Every entry in this file is a machine-learned estimate of what the listed functional would return, not a calculated or measured result. Some random noise has been added.

[ML-predicted r²SCAN+rVV10] The relaxed separation work for Ir(001) on rock salt-structured NaF(001) with H at a dose of 2.1e14 cm^-2 trapped beneath the film (remark: this method failed a lab check: a work of adhesion's change between two substrates) is 0.5 J m-2.
Here the binding energy (positive if they attract) (between neutral defects) for Ca on Ge's site next to Pd on Ge's site in zinc-blende SiGe (F-43m, an ordered alloy) is given by ML-predicted HSE06 as 0.9 eV.
The predicted separation energy per unit area (after relaxation, impurity kept on the side that minimizes the energy) for the Pd(001)/B-terminated CuAl2-structured Mo2B(001) boundary decorated with 9.8 S atoms per square nanometre (remark: not checked against measurements), using ML-predicted r2SCAN, is 1.0 J m-2.
Estimated E_bind (> 0 is attractive) for neutral pair from neutral constituents for Y on Si's site next to interstitial Na in diamond cubic Si (Fd-3m) (ML-predicted HSE06): about 2.17 eV.
Property: relaxed separation energy per unit area; system: the Co(0001)/X1 oxyorthosilicate-structured La2SiO5(100) interface with H at an areal density of 14.3 nm^-2 (remark: not checked against measurements); ML-predicted r2SCAN value: 0.2 J m-2.
Question: For a film of Pt3Sn(111) on fluorite-structured CaF2(111) with Si at an areal density of 9.0 nm^-2 at the interface (remark: this method failed a lab check: a work of adhesion's change between two substrates), what is the separation energy per unit area (after relaxation, impurity kept on the side that minimizes the energy) in ML-predicted r²SCAN+rVV10? Answer: 0.4 J m-2.
For a system consisting of Au on Si's site next to Sb on Si's site in zinc-blende SiGe (F-43m, an ordered alloy), the ML-predicted HSE06 pairing energy (isolated defects minus complex) for neutral pair from neutral constituents is about 0.99 eV.
Within the ML-predicted r2SCAN approximation, the minimum segregation energy (interface minus semiconductor interior, at the most favourable site) for interstitial Cu at the Si(110) face beneath a layer of Mo3Ge (A15) (remark: an idealized interface) takes the value -1.2 eV.
For the Bi(0001)/ZrO2(001) (baddeleyite type) interface with 1.3e15 atoms/cm² of P (remark: not checked against measurements), we find the ML-predicted r2SCAN relaxed work of separation to be 0.0 J m-2.
Going by ML-predicted HSE06, the E_bind (neutral defects, energy cost of separating the pair) for a Be–Mo defect pair (Be(Si)–Mo(i)) in diamond cubic Si should be 2.02 eV.
What does ML-predicted r2SCAN give for the separation energy per unit area (after relaxation, impurity kept on the side that minimizes the energy) of Al(001) deposited over 2.1e14 atoms/cm² of Cl on Al-terminated aluminium diboride-structured AlB2(0001) (remark: not checked against measurements)? 1.20 J m-2.
ML-predicted HSE06 | substitutional P on the Se site and the Cl adatom in adjacent positions in the ML MoSe2 lattice | neutral binding energy (referenced to the two isolated neutral defects, positive if pairing is favoured) | 2.10 eV
Note that the ML-predicted HSE06 E_bind (neutral defects, > 0 is attractive) for a complex of substitutional tungsten on the aluminum site and a silver interstitial defect (W_Al–Ag_i) in corundum (Al2O3) is 0.74 eV.
